crystal, symmetry, case, method, remark, result
hexagonal FeNb₃O₆, P6₃22, (0001) face, ML-r²SCAN, -, E_vac − E_VBM 3.7 eV
orthorhombic Sc₂Se₃(001) with a hexagonal La(0001) overlayer, -, -, ML-r²SCAN+rVV10 with HSE06 band edges, this method failed a lab check, electron barrier height 0.1 eV
BaZnMnTe3, Cmcm, (023) surface, ML-r²SCAN+rVV10, -, surface energy σ 0.5 J m-2
monoclinic NaVO₂F₂, P2₁, Ni replacing vanadium, ML-HSE06, further charges may be stable, E(0/+1) - E_VBM 1.2 eV
junction between Ga₀.₂₅Al₀.₇₅Sb and AlSb₀.₆₂₅As₀.₃₇₅ grown on In₀.₆₂₅Al₀.₃₇₅As(001), -, -, ML-HSE06+SOC, this method failed a lab check, electron barrier from Al₀.₇₅Ga₀.₂₅Sb into AlAs₀.₃₇₅Sb₀.₆₂₅ 0.0 eV
amorphous La₀.₈₅Zn₀.₁₅OxNy (N/(N+O) = 0.33), -, -, ML-r²SCAN, a learned potential made the glass, ε_s 27
amorphous Ta₀.₆₄Bi₀.₂₆B₀.₁O₂.₁₄, -, -, ML-r²SCAN+rVV10, a learned potential made the glass, formation energy per atom -2.6 eV/atom
R-3m YOF(0001) on P63/m Si3N4(0001), -, -, ML-r²SCAN+rVV10 with HSE06 band edges, -, hole barrier from YOF into Si₃N₄ -2.8 eV
Ni2B on InGaAs2(110), -, -, ML-r²SCAN with HSE06 band edges, this method failed a lab check, electron barrier height -0.1 eV
triclinic AgPdAs₂O₇, P1, -, ML-r²SCAN, -, rigidity modulus 30 GPa
β-Al0.75In0.5Ga0.75O3/β-Al0.25Ga1.75O3 on β-In0.25Ga1.75O3(001), -, -, an ML model of a dielectric-dependent hybrid+SOC, this method failed a lab check, electron barrier from β-Al₀.₇₅In₀.₅Ga₀.₇₅O₃ into β-Al₀.₂₅Ga₁.₇₅O₃ 0.0 eV
Li(110) on BaWO4(001) (scheelite structure), -, -, ML-r²SCAN+rVV10, this method failed a lab check, interface separation energy 0.7 J m-2
tetragonal NbP(101)/cubic SrTiO₃(110) interface, -, -, ML-r²SCAN+rVV10, this method failed a lab check, work of separation per unit area 1.6 J m-2
orthorhombic Ca₇NbNi₈Pt₈, Pmmm, -, ML-r²SCAN, -, bulk elastic modulus 118 GPa
rhombohedral AlF₃(011̄2) on top of tetragonal CuGaS₂(110), -, -, ML-r²SCAN+rVV10 with HSE06 band edges, -, hole barrier from AlF₃ into CuGaS₂ -6.6 eV
orthorhombic Bi₂OSF₂, Pmc2₁, -, ML-r²SCAN+rVV10, -, electron band mass 0.6 mₑ
monoclinic Ca₅Mn₆Ni₄P₁₀O₄₀, Cm, -, ML-r²SCAN+U, -, electron band mass 20 mₑ
Li2TlAlO4, I-42m, -, ML-r²SCAN, -, electron band mass 0.4 mₑ
TaNi2 on CdSe(0001), -, -, ML-r²SCAN with HSE06 band edges, this method failed a lab check, electron barrier height -0.3 eV
amorphous Si₀.₆₉Y₀.₁₉Al₀.₁₂OxNy (N/(N+O) = 0.25), -, -, ML-r²SCAN, a learned potential made the glass, ε_s 8
triclinic ZnFeAs₂O₇, P1̄, -, ML-r²SCAN+U and HSE06, -, low-frequency dielectric constant 10
rhombohedral MgB₂TeCl₆, R3, -, ML-r²SCAN, -, hole effective mass 9 mₑ
In0.1875Al0.8125As0.5P0.5/AlP on GaAs(001), -, -, ML-HSE06+SOC, this method failed a lab check, hole barrier from In₀.₁₈₇₅Al₀.₈₁₂₅As₀.₅P₀.₅ into AlP 0.2 eV
trigonal Cu₂CoSO₄, P3̄m1, -, ML-r²SCAN+U, -, hole effective mass 4 mₑ